Estimates from a network trained on simulations for materials that may not exist (not calculations)

| compound | space group | method | DOS at EF [per eV per atom] |
|---|---|---|---|
| InRhV6 | Pm-3, #200 | ML-r²SCAN | 0.92 |
| GeVTe6 | C2/m, #12 | ML-r2SCAN+rVV10 | 0.307 |